Output of a DFT surrogate for known or invented materials:

RbCu2VTe4 (Ama2), v_Cu^×, Cu-rich regime by ML-r2SCAN+rVV10 -> E_form 0.9 eV
Rb2InNbSe4 (Fddd), V_Se^×, Se-rich regime by ML-r2SCAN+rVV10 -> E_form 3.4 eV
La2Pd2Ag (P4/mbm), V_Pd^×, Pd-rich regime by ML-r2SCAN -> E_form 1.5 eV
Mg3AlB8 (P6/mmm), V_Mg^×, Mg-rich regime by ML-r2SCAN -> E_form 1.9 eV
Sc2Zr2Ag (P42mc), neutral Ag vacancy, Ag-rich by ML-r2SCAN -> E_form 1.4 eV
Ba2Bi (I4/mmm), neutral Ba vacancy, Ba-rich by ML-r2SCAN -> E_form 0.9 eV
NiPt2 (Immm), V_Ni^×, Ni-rich regime by ML-r2SCAN -> E_form 1.1 eV
MnY2Se4 (Fd-3m), V_Se^×, Se-rich regime by ML-r2SCAN -> E_form 4.5 eV
Sr12As7WO28 (P4mm), V_O^×, O-rich regime by ML-r2SCAN+U -> E_form 2.4 eV
Th5Zr5Si6Pd3 (P63/mcm), V_Pd^×, Pd-rich regime by ML-r2SCAN -> E_form 2.0 eV
Tl3YTe3 (P21/m), V_Te^×, Te-rich regime by ML-r2SCAN -> E_form 2.6 eV
Mg2Co3O8 (C2/m), V_O^×, O-rich regime by ML-r2SCAN -> E_form 1.9 eV
Cs2ZnTiO4 (I-4), V_O^×, O-rich regime by ML-r2SCAN+U -> E_form 5.5 eV
HfSnO4 (Pc), V_O^×, O-rich regime by ML-r2SCAN -> E_form 4.5 eV
cadmium arsenate (P21/c), V_O^×, O-rich regime by ML-HSE06 -> E_form 2.2 eV
La33Ge2Si13 (I422), V_La^×, La-rich regime by ML-r2SCAN -> E_form 0.3 eV
Zr2Rh3Si (P63/mmc), V_Zr^×, Zr-rich regime by ML-r2SCAN -> E_form 2.8 eV
Sr8MgCd3As4Te6 (P-3m1), neutral Te vacancy, Te-rich by ML-r2SCAN+rVV10 -> E_form 4.6 eV
MgTiCo2 (P4/mmm), V_Mg^×, Mg-rich regime by ML-r2SCAN -> E_form 2.0 eV
In4As2S3 (P-3m1), V_In^×, In-rich regime by ML-r2SCAN+rVV10 -> E_form 2.7 eV
GeAsS (P213), V_S^×, S-rich regime by ML-r2SCANh -> E_form 1.4 eV
NaAgXeO2 (P21/c), V_O^×, O-rich regime by ML-r2SCAN -> E_form 1.2 eV
AgCd2InSe4 (I-42m), neutral Se vacancy, Se-rich by ML-r2SCAN+rVV10 -> E_form 2.5 eV
Na2AlB6 (P6/mmm), V_Na^×, Na-rich regime by ML-r2SCAN -> E_form 1.0 eV
CrO2 (Pnnm), neutral Cr vacancy, Cr-rich by ML-r2SCAN -> E_form 8.4 eV
yttrium oxytungstate (C2/m), V_O^×, O-rich regime by ML-r2SCAN -> E_form 5.3 eV
AuGeNbO5 (P3), V_Nb^×, Nb-rich regime by ML-r2SCAN -> E_form 10.4 eV
Cr4Mo2O13 (C2/m), V_O^×, O-rich regime by ML-r2SCAN+U -> E_form 1.7 eV
nickel monoaluminide (Pm-3m), V_Ni^×, Ni-rich regime by ML-r2SCAN -> E_form 1.1 eV
GeSb2Te2Se2 (P-1), V_Ge^×, Ge-rich regime by ML-r2SCAN+rVV10 -> E_form 0.4 eV
SrSbSe3 (P21/c), V_Sr^×, Sr-rich regime by ML-r2SCAN+rVV10 -> E_form 6.1 eV
SnMoW2O11 (P31c), V_W^×, W-rich regime by ML-r2SCAN -> E_form 13.4 eV